Surrogate-model predictions

| crystal | method | remark | result |
|---|---|---|---|
| Ta-terminated Ta<sub>2</sub>N(10−11) (ε-Fe2N structure) covered by Tl(0001) | estimated r2SCAN+rVV10 | this method has passed no lab check, and failed one on pairs that react | reversible work per unit area to separate the interface into two free surfaces 2.4 J m⁻² |
| Pm-3m LaZn(110) on Cmcm ZrSi2(021) | estimated r2SCAN+rVV10 | - | work per unit area to separate the interface into two free surfaces 2.6 J m⁻² |
| Zr<sub>3</sub>O(10-11)/Ti<sub>2</sub>O(01-11) interface | estimated r2SCAN+rVV10 | - | work per unit area to separate the interface into two free surfaces 2.8 J m⁻² |
| PbO(001) (litharge structure) covered by Sr(111) | estimated r2SCAN+rVV10 | this method failed a lab check: a work of adhesion's change between two substrates | reversible work per unit area to separate the interface into two free surfaces 0.4 J m⁻² |
| ZnO<sub>2</sub>H<sub>2</sub>(101)/YN(100) interface | estimated r2SCAN+rVV10 | - | work per unit area to separate the interface into two free surfaces 0.9 J m⁻² |
| NbPd<sub>3</sub>(112)/Ti(10-10) interface | estimated r2SCAN+rVV10 | - | work per unit area to separate the interface into two free surfaces 4.3 J m⁻² |
| Pm-3m NdCd(100) on P4/nmm SnO(001) | estimated r2SCAN+rVV10 | this method failed a lab check: work of separation | work per unit area to separate the interface into two free surfaces 1.7 J m⁻² |
| SrPd<sub>2</sub>(110)/CdTe(110) interface | estimated r2SCAN+rVV10 | this method failed a lab check: work of separation | work per unit area to separate the interface into two free surfaces 1.4 J m⁻² |
| Pmmn RuB2(001) on P6/mmm YSi2(10-11) | estimated r2SCAN+rVV10 | - | work per unit area to separate the interface into two free surfaces 3.2 J m⁻² |
| SiS<sub>2</sub>(100)/CuGaS<sub>2</sub>(103) interface | estimated r2SCAN+rVV10 | - | work per unit area to separate the interface into two free surfaces 0.3 J m⁻² |
| Rb<sub>2</sub>CaH<sub>4</sub>(001)/TiPtSn(100) interface | estimated r2SCAN+rVV10 | - | work per unit area to separate the interface into two free surfaces 0.8 J m⁻² |
| Fd-3m NdPt2(111) on P4/mmm MnIr(112) | estimated r2SCAN+rVV10 | - | work per unit area to separate the interface into two free surfaces 3.6 J m⁻² |
| CaAg(010)/Ti<sub>2</sub>AlC(0001) interface | estimated r2SCAN+rVV10 | - | work per unit area to separate the interface into two free surfaces 2.1 J m⁻² |
| HoTl(111)/ZnTiO<sub>3</sub>(0001) interface | estimated r2SCAN+rVV10 | this method failed a lab check: work of separation | work per unit area to separate the interface into two free surfaces 2.7 J m⁻² |
| Ta<sub>3</sub>Al<sub>2</sub>C(100)/Pt<sub>2</sub>Ge<sub>3</sub>(201) interface | estimated r2SCAN+rVV10 | - | work per unit area to separate the interface into two free surfaces 3.3 J m⁻² |
| ScB<sub>2</sub>(0001)/BaO(100) interface | estimated r2SCAN+rVV10 | this method failed a lab check: work of separation | work per unit area to separate the interface into two free surfaces 0.9 J m⁻² |